Properties predicted by machine learning for known or invented materials (not calculations):

Compound & Space group & Case & Theory & Result \\
\hline
Co$_2$Zr$_3$ (01$\bar{1}$5) surface & R$\bar{3}$m & - & ML-RPBE & adsorption energy of N by RPBE -2.2 eV \\
Tl$_5$Ca$_6$ (1 2 1) surface & Immm & - & ML-RPBE & adsorption energy of N by RPBE -0.3 eV \\
TlGaO2 & C2 & (101) surface & an ML model of the study of adsorption in HSE06+D4 (starting from r2SCAN's structures) & adsorption energy of OH by HSE06+D4 0.9 eV \\
AuTaGe (1 0 0) surface & F$\bar{4}$3m & - & an ML model of the study of adsorption in HSE06 (starting from r2SCAN's structures) & adsorption energy of N by HSE06 -1.0 eV \\
Bi$_2$PtCa$_3$ (0 0 1) surface & Pnma & - & an ML model of the study of adsorption in HSE06 (starting from r2SCAN's structures) & adsorption energy of HCOO by HSE06 -2.8 eV \\
Ti10Si4Te3Se & F-43m & (100) surface & ML-r²SCAN & adsorption energy of CH3 by r2SCAN -0.2 eV \\
Nd3Ru4Ge13 & Pm-3n & (100) surface & an ML model of the study of adsorption in HSE06+D4 (starting from r2SCAN's structures) & adsorption energy of H by HSE06+D4 -0.5 eV \\
TcGd$_3$O$_7$ (1 1 1) surface & Amm2 & - & an ML model of the study of adsorption in HSE06+D4 (starting from r2SCAN's structures) & adsorption energy of H by HSE06+D4 -1.3 eV \\
Y2MnC & P-3m1 & (0001) surface plane & ML-RPBE & adsorption energy of NH by RPBE -1.4 eV \\
PbPdCa (11$\bar{2}$1) surface & P$\bar{6}$2m & - & an ML model of the study of adsorption in HSE06 (starting from r2SCAN+rVV10's structures) & adsorption energy of S by HSE06 -1.6 eV \\
Cu2SnTeN2 & Imm2 & (010) surface & ML-RPBE & adsorption energy of H by RPBE -0.4 eV \\
V7Ir & C2 & (010) surface & an ML model of the study of adsorption in HSE06+D4 (starting from r2SCAN's structures) & adsorption energy of F by HSE06+D4 -2.5 eV \\
Ni$_{12}$EuB$_6$ (1 1 2) surface & C2 & - & ML-r²SCAN & adsorption energy of O by r2SCAN -1.2 eV \\
TiTaHf$_4$Rb$_4$N$_{10}$ (0001) surface & P3m1 & - & ML-RPBE & adsorption energy of OH by RPBE -0.6 eV \\
GaZnScO$_4$ (11$\bar{2}$0) surface & R3m & - & an ML model of the study of adsorption in HSE06 (starting from r2SCAN's structures) & adsorption energy of F by HSE06 1.2 eV \\
Sr4SnSb2 & I-42d & (211) surface & an ML model of the study of adsorption in HSE06+D4 (starting from r2SCAN's structures) & adsorption energy of CO by HSE06+D4 -0.9 eV \\
Pd$_5$TaCr$_5$ (0 1 0) surface & C2/m & - & ML-RPBE & adsorption energy of O by RPBE -1.2 eV \\
Fe$_2$SrSiC (1 0 0) surface & Cmcm & - & an ML model of the study of adsorption in HSE06+D4 (starting from r2SCAN's structures) & adsorption energy of H by HSE06+D4 -1.0 eV \\
silver indium selenide (1 1 0) surface & I$\bar{4}$2d & - & ML-RPBE & adsorption energy of H by RPBE 0.8 eV \\
Pd$_2$ZrGe$_2$ (1 0 3) surface & I4/mmm & - & ML-RPBE & adsorption energy of H by RPBE 0.1 eV \\
BaPtAu4 & P-6m2 & (20-21) surface & ML-RPBE & adsorption energy of OOH by RPBE 2.9 eV \\
Ti11O18 & P1 & (010) surface & ML-r²SCAN & adsorption energy of CO by r2SCAN -1.0 eV \\
Co$_2$Zr$_2$Ge (1 1 2) surface & Immm & - & ML-RPBE & adsorption energy of N by RPBE -1.2 eV \\
AgZn2GaTe4 & I-42m & (103) surface & an ML model of the study of adsorption in HSE06+D4 (starting from r2SCAN+rVV10's structures) & adsorption energy of CO by HSE06+D4 -0.4 eV \\